{"formula": "melt-quenched amorphous Si50Se46Te4", "xc": "an ML model of a learned potential", "density [g/cm³]": 3.2}